1. Ga3Sr/a-SiO2: ML-r2SCAN (remark: a learned potential made the glass) unrelaxed work of separation 1.5 J/m²
2. InxGa1−xN (x = 0.25)/In0.0625Al0.5625Ga0.375N heterostructure on InN(0001): ML-HSE06 with spin–orbit coupling (remark: this method failed a lab check) hole barrier from the first layer into the second 0.3 eV